| Compound | Theory | Remark | n-type Schottky barrier height [eV] |
|---|---|---|---|
| Pd$_{2}$Ge/c-BN(001) interface | ML-r2SCAN with HSE06 band edges | this method failed a lab check | 3.41 |
| IrTe$_{2}$/Ge(111) interface | ML-r2SCAN with HSE06 band edges | this method failed a lab check | 0.63 |
| CoIn$_{2}$/diamond(001) interface | ML-r2SCAN with HSE06 band edges | this method failed a lab check | 4.33 |
| VNi$_{3}$/AlGaN$_{2}$(000$\bar{1}$) interface | ML-r2SCAN with HSE06 band edges | this method failed a lab check | 2.01 |
| VIr$_{3}$/diamond(111) interface | ML-r2SCAN with HSE06 band edges | this method failed a lab check | 4.28 |
| TiB/F-terminated diamond(110) interface | ML-r2SCAN with HSE06 band edges | this method failed a lab check | 1.38 |
| CrP2 on diamond(001) | ML-r2SCAN with HSE06 band edges | this method failed a lab check | 4.04 |
| TiRe/GaAs(001) interface | ML-r2SCAN with HSE06 band edges | this method failed a lab check | 0.54 |
| VB$_{2}$/GaN(10$\bar{1}$0) interface | ML-r2SCAN with HSE06 band edges | this method failed a lab check | 0.79 |
| PdTe/InAlP$_{2}$(001) interface | ML-r2SCAN with HSE06 band edges | this method failed a lab check | 1.35 |
| ScAu/ZnSe(001) interface | ML-r2SCAN with HSE06 band edges | this method failed a lab check | 0.64 |
| MoNi$_{4}$/SiGe(110) interface | ML-r2SCAN with HSE06 band edges | this method failed a lab check | 0.71 |
| IrSn$_{2}$/GaAs(110) interface | ML-r2SCAN with HSE06 band edges | this method failed a lab check | 0.76 |
| Pt$_{2}$Ge/Si(110) interface, with Se segregated at the interface | ML-r2SCAN with HSE06 band edges | this method failed a lab check | 0.42 |
| Pd$_{2}$As/Ge(001) interface | ML-r2SCAN with HSE06 band edges | this method failed a lab check | 0.64 |
| CuTe/AlGaN$_{2}$(0001) interface | ML-r2SCAN with HSE06 band edges | this method failed a lab check | 1.13 |